# ML estimates for real and hypothetical materials

Calculations on AsGeSc2 (P4/mmm) with ML-DFT-r2SCAN yield a formation energy of -1.1 eV/atom.
With ML-DFT-r2SCAN, we obtain for intermetallic SrIr2Co3 (I-4m2) a formation energy of 0.0 eV/atom.